Machine-learning estimates, not calculations

m-ZrO$_{2}$, defect pair of a substitutional Ga impurity at the Zr site and a Be interstitial defect by ML-hybrid DFT (HSE06) (remark: shallow levels aren't counted) -> E(+2/+1) - E$_{VBM}$ 0.25 eV
GaN, defect pair of a substitutional Mg impurity at the Ga site and a substitutional Y impurity at the Ga site by surrogate hybrid DFT (HSE06) (remark: shallow levels aren't counted) -> acceptor ionization energy (0/−1) 0.21 eV
zinc-blende CdTe [F-43m], P on Te's site next to S on Te's site by ML-estimated hybrid DFT (HSE06) -> complex binding energy (P$_{\mathrm{Te}}$ (q = +1) + S$_{\mathrm{Te}}$ (q = 0) -> (P$_{\mathrm{Te}}$–S$_{\mathrm{Te}}$) (q = +1), energy released on pairing) 0.2 eV
α-BeO, defect pair of a substitutional P impurity at the Be site and an O vacancy defect by surrogate hybrid DFT (HSE06) (remark: shallow levels aren't counted) -> E(+1/0) - E$_{VBM}$ 6.31 eV
ZnGaInO$_{4}$ [P2/m], defect pair of a substitutional Na impurity at the Ga site and an In vacancy defect, chemically ordered alloy by ML-estimated hybrid DFT (HSE06) -> complex binding energy (Na$_{\mathrm{Ga}}$ (q = +1) + Vac$_{\mathrm{In}}$ (q = 0) -> (Na$_{\mathrm{Ga}}$–Vac$_{\mathrm{In}}$) (q = +1), energy released on pairing) 1.83 eV
alpha-quartz SiO$_{2}$ [P3$_{2}$21], defect pair of a substitutional Ca impurity at the Si site and a substitutional Ga impurity at the Si site by ML-hybrid DFT (HSE06) (remark: shallow levels aren't counted) -> E$_{CBM}$ - E(−2/−3) 3.02 eV
GeO2 [P3121], Co migration by the interstitial mechanism, α-quartz, charge +1 by ML-estimated DFT (r2SCAN) -> migration barrier 0.31 eV
α-Al$_{2}$O$_{3}$ [R$\bar{3}$c], defect pair of a substitutional Si impurity at the Al site and a substitutional Sn impurity at the Al site by estimated hybrid DFT (HSE06) -> complex binding energy (Fermi energy at the conduction band edge, energy released on pairing) 0.44 eV
CaF$_{2}$ [Fm$\bar{3}$m], defect pair of a substitutional Cl impurity at the F site and a substitutional In impurity at the Ca site by ML-estimated hybrid DFT (HSE06) (remark: shallow levels aren't counted) -> E(+3/+2) - E$_{VBM}$ 0.61 eV
AlN, defect pair of a substitutional C impurity at the Al site and a substitutional In impurity at the Al site by estimated hybrid DFT (HSE06) (remark: shallow levels aren't counted) -> E$_{CBM}$ - E(+2/+1) 5.26 eV
MgO, defect pair of a substitutional N impurity at the O site and a substitutional P impurity at the O site by ML-hybrid DFT (HSE06) -> complex binding energy (N$_{\mathrm{O}}$ (q = +1) + P$_{\mathrm{O}}$ (q = +1) -> (N$_{\mathrm{O}}$–P$_{\mathrm{O}}$) (q = +2), energy released on pairing) 2.5 eV
bixbyite In2O3 [Ia-3], Ge on In's site next to Sr on In's site by ML-predicted hybrid DFT (HSE06) (remark: shallow levels aren't counted) -> E(+1/0) - E$_{VBM}$ 0.5 eV
HfO$_{2}$ [Pca2$_{1}$], defect pair of a substitutional Ca impurity at the Hf site and a substitutional W impurity at the Hf site by surrogate hybrid DFT (HSE06) -> complex binding energy (Ca$_{\mathrm{Hf}}$ (q = 0) + W$_{\mathrm{Hf}}$ (q = +2) -> (Ca$_{\mathrm{Hf}}$–W$_{\mathrm{Hf}}$) (q = +2), energy released on pairing) 0.39 eV
zinc-blende BN [F$\bar{4}$3m], Ru diffusing interstitially, charge state 0 by surrogate DFT (r2SCAN) -> migration barrier 2.13 eV
diamond-cubic Ge [Fd-3m], Sb on Ge's site next to interstitial Co by ML-hybrid DFT (HSE06) (remark: shallow levels aren't counted) -> E(+2/0) - E$_{VBM}$ 0.65 eV
Si, defect pair of S on a lattice site and a Mn interstitial defect by ML-estimated hybrid DFT (HSE06) -> complex binding energy (S$_{\mathrm{Si}}$ (q = 0) + Mn$_{\mathrm{i}}$ (q = +1) -> (S$_{\mathrm{Si}}$–Mn$_{\mathrm{i}}$) (q = +1), energy released on pairing) 1.56 eV